| Formula | Space group | Functional | Estimated band gap Eg [eV] |
|---|---|---|---|
| CoVNb | P4122, No. 91 | ML-OFR2 | 0.00 |
| Pd4Pt2HfP4 | Pm, No. 6 | ML-r²SCAN | 0.00 |